{"compound": "HfSe2 monolayer on a Mg(10-10) electrode", "method": "ML-r2SCAN+rVV10 with HSE06 band edges", "remark": "this method failed a lab check", "Ec − EF at the interface [eV]": 0.16}
{"compound": "monolayer Bi2Se3 on Mo(111)", "method": "ML-r2SCAN+rVV10 with HSE06 band edges", "remark": "this method failed a lab check", "Ec − EF at the interface [eV]": -0.56}
{"compound": "MoSSe monolayer (Se side down) on an Ir(111) electrode", "method": "ML-r2SCAN+rVV10 with HSE06 band edges", "remark": "this method failed a lab check", "Ec − EF at the interface [eV]": 1.02}
{"compound": "PdS2 monolayer on a Td-MoTe2 electrode", "method": "ML-r2SCAN+rVV10 with HSE06 band edges", "remark": "this method failed a lab check", "Ec − EF at the interface [eV]": 0.85}
{"compound": "PtTe2 monolayer on a Pb(111) electrode", "method": "ML-r2SCAN+rVV10 with HSE06 band edges", "remark": "this method failed a lab check", "Ec − EF at the interface [eV]": 0.62}
{"compound": "monolayer GeSe on ZrSiSe", "method": "ML-r2SCAN+rVV10 with HSE06 band edges", "remark": "this method failed a lab check", "Ec − EF at the interface [eV]": 1.54}
{"compound": "BiOCl monolayer on a Ti2CCl2 electrode", "method": "ML-r2SCAN+rVV10 with HSE06 band edges", "remark": "this method failed a lab check", "Ec − EF at the interface [eV]": 0.04}
{"compound": "monolayer GaTe on TaC(100)", "method": "ML-r2SCAN+rVV10 with HSE06 band edges", "remark": "this method failed a lab check", "Ec − EF at the interface [eV]": 0.29}
{"compound": "SnSe2 monolayer on a NiAl(110) electrode", "method": "ML-r2SCAN+rVV10 with HSE06 band edges", "remark": "this method failed a lab check", "Ec − EF at the interface [eV]": 0.36}
{"compound": "MoTe2 monolayer on a Pt(110) electrode", "method": "ML-r2SCAN+rVV10 with HSE06 band edges", "remark": "this method failed a lab check", "Ec − EF at the interface [eV]": 0.81}
{"compound": "MoSSe monolayer (S side down) on a TiS2 electrode", "method": "ML-r2SCAN+rVV10 with HSE06 band edges", "remark": "this method failed a lab check", "Ec − EF at the interface [eV]": 1.40}
{"compound": "MoSSe monolayer (S side down) on an Al(100) electrode", "method": "ML-r2SCAN+rVV10 with HSE06 band edges", "remark": "this method failed a lab check", "Ec − EF at the interface [eV]": 0.39}